These calculated values have been blurred a little, so none is exact

[approximate HSE06] polar orthorhombic HfO2, Zr on the Hf sublattice adjacent to H at an interstitial site: charge-neutral pair binding energy = -0.13 eV
[approximate r2SCAN] monoclinic ZrO2, interstitial Pd carrying total charge +2: activation energy for migration (within the (1 0 0) plane) = 3.89 eV
[approximate HSE06] wurtzite GaN (P63mc), vacancy left by a missing Ga atom and P at a site normally held by N side by side (remark: P_N–v_Ga can rearrange into a lower defect): (-2/-3) level measured from the valence band maximum = 3.02 eV
[approximate r2SCAN] HfZrO4 (Pc), migration of interstitial Ca, ordered ferroelectric, charge +2 (remark: r2SCAN's barrier changed by +0.34 eV from the smaller supercell to the larger, so it may not be converged in the cell's size): hopping barrier for long-range diffusion (along [1 0 0]) = 1.76 eV
[approximate HSE06] bixbyite In2O3 (Ia-3), extra, interstitial O atom beside Ti at an In site: binding energy for all-neutral constituents = 0.94 eV
[approximate HSE06] α-Al2O3, complex of an empty O lattice site and the O vacancy at nearest-neighbour separation: complex binding energy for total charge 0 = 0.13 eV
[approximate HSE06] α-quartz SiO2, O vacancy directly beside the V_Si defect (remark: v_O–v_Si(-4) may not be converged; v_Si(-4) may not be converged): reaction energy gain for v_O(0) + v_Si(-4) → v_O–v_Si(-4) = 1.17 eV
[approximate HSE06] h-BN (P63/mmc), C-on-N substitution adjacent to the Si-on-B substitution: E_B (neutral) = 2.22 eV